Surrogate-model predictions

O on Zr's site next to interstitial Fe in monoclinic ZrO2 (P21/c) was studied in surrogate DFT-HSE06, where its complex binding energy for O_Zr⁰ + Feᵢ⁺ ⇌ (O_Zr–Feᵢ)⁺ (positive if bound) equals 1.51 eV.
Interstitial Fe next to interstitial vanadium (V, which isn't a vacancy) in C (Fd-3m) was studied in ML-estimated DFT-HSE06, where its complex binding energy for Feᵢ⁺ + vanadiumᵢ⁰ ⇌ (Feᵢ–vanadiumᵢ)⁺ (positive if bound) equals 2.55 eV.
Within estimated DFT-HSE06, a Ti_Al-Crᵢ pair in wurtzite aluminum nitride (P6₃mc) is found to have a complex binding energy for Ti_Al⁺ + Crᵢ⁺ ⇌ (Ti_Al–Crᵢ)²⁺ (positive if bound) of -0.25 eV.
Within estimated DFT-HSE06, a C_O-Lu_Hf pair in hafnium oxide (HfO₂) (Pca2₁) is found to have a complex binding energy for C_O⁰ + Lu_Hf⁻ ⇌ (C_O–Lu_Hf)⁻ (positive if bound) of 0.11 eV.
An As_O-Naᵢ pair in bromellite (beryllium oxide) was studied in surrogate DFT-HSE06, where its complex binding energy for As_O⁻ + Naᵢ⁻ ⇌ (As_O–Naᵢ)²⁻ (positive if bound) equals 0.46 eV.
A S_N-Cuᵢ pair in wurtzite gallium nitride was studied in ML-estimated DFT-HSE06, where its complex binding energy for S_N⁺ + Cuᵢ⁻ ⇌ (S_N–Cuᵢ)⁰ (positive if bound) equals 0.81 eV.
Within estimated DFT-HSE06, a Se_Si-Vac_C pair in 4H-silicon carbide is found to have a complex binding energy for Fermi level at the valence band maximum (positive if bound) of -0.96 eV.
A Na_Zn-Naᵢ pair in zinc blende ZnS was studied in surrogate DFT-HSE06, where its complex binding energy for neutral pair from neutral constituents (positive if bound) equals 4.03 eV.
A Te_S-Vac_S pair in 2H-molybdenum disulfide was studied in surrogate DFT-HSE06, where its complex binding energy for neutral pair from neutral constituents (positive if bound) equals 0.23 eV.
Within ML-DFT-HSE06, As on S's site next to O on S's site in 2H-WS2 (P63/mmc) is found to have a complex binding energy for As_S⁰ + O_S⁰ ⇌ (As_S–O_S)⁰ (positive if bound) of 0.03 eV.
Within surrogate DFT-HSE06, a N_O-Ti_Zn pair in IGZO (InGaZnO₄) (P2/m) (ordered alloy) is found to have a complex binding energy for N_O⁴⁺ + Ti_Zn²⁺ ⇌ (N_O–Ti_Zn)⁶⁺ (positive if bound) of -2.3 eV.
An Al_B-P_N pair in h-boron nitride (P6₃/mmc) was studied in surrogate DFT-HSE06, where its complex binding energy for Al_B⁰ + P_N⁰ ⇌ (Al_B–P_N)⁰ (positive if bound) equals 0.02 eV.
La on Al's site next to interstitial Cu in α-Al2O3 (R-3c) was studied in ML-predicted DFT-HSE06, where its complex binding energy for Fermi level in the middle of the gap (positive if bound) equals 0.31 eV.
A Ga_O-Cᵢ pair in α-quartz silica was studied in estimated DFT-HSE06, where its complex binding energy for Fermi level at the valence band maximum (positive if bound) equals -1.36 eV.
Within ML-predicted DFT-HSE06, Mo on Sc's site next to P on Sc's site in cubic Sc2O3 (Ia-3) is found to have a complex binding energy for Mo_Sc⁰ + P_Sc⁰ ⇌ (Mo_Sc–P_Sc)⁰ (positive if bound) of 0.78 eV.
A defect pair of a C-on-O substitution and vanadium at an interstitial site in hexagonal lanthanum oxide (P3̄m1) was studied in surrogate DFT-HSE06, where its complex binding energy for neutral pair from neutral constituents (positive if bound) equals 2.75 eV.
Within surrogate DFT-HSE06, an In_Si-Mg_Si pair in c-silicon is found to have a complex binding energy for In_Si⁰ + Mg_Si⁺ ⇌ (In_Si–Mg_Si)⁺ (positive if bound) of 1.64 eV.
An Al_Ge-C_Ge pair in rutile germanium dioxide (P4₂/mnm) was studied in estimated DFT-HSE06, where its complex binding energy for Al_Ge⁰ + C_Ge⁺ ⇌ (Al_Ge–C_Ge)⁺ (positive if bound) equals 0.75 eV.
A S_O-Ti_In pair in bixbyite indium oxide (Ia3̄) was studied in surrogate DFT-HSE06, where its complex binding energy for S_O⁴⁺ + Ti_In⁺ ⇌ (S_O–Ti_In)⁵⁺ (positive if bound) equals -0.59 eV.
Within estimated DFT-HSE06, Hf on In's site next to a vacancy of As in CuAu-I ordered InGaAs2 (P-4m2) (an ordered alloy) is found to have a complex binding energy for neutral pair from neutral constituents (positive if bound) of -0.02 eV.
Within surrogate DFT-HSE06, a Mg_Ga-Sc_Ga pair in beta-gallium oxide is found to have a complex binding energy for Mg_Ga⁻ + Sc_Ga⁰ ⇌ (Mg_Ga–Sc_Ga)⁻ (positive if bound) of 0.04 eV.
A Te_As-Feᵢ pair in zinc blende gallium arsenide was studied in ML-predicted DFT-HSE06, where its complex binding energy for neutral pair from neutral constituents (positive if bound) equals 0.05 eV.
Within ML-predicted DFT-HSE06, a Fᵢ-Kᵢ pair in zinc blende Si₀.₅Ge₀.₅ (F4̄3m) (ordered alloy) is found to have a complex binding energy for Fᵢ⁻ + Kᵢ⁺ ⇌ (Fᵢ–Kᵢ)⁰ (positive if bound) of 0.6 eV.
Within surrogate DFT-HSE06, a Ga_P-N_P pair in cubic indium phosphide (F4̄3m) is found to have a complex binding energy for Fermi level at the valence band maximum (positive if bound) of 0.36 eV.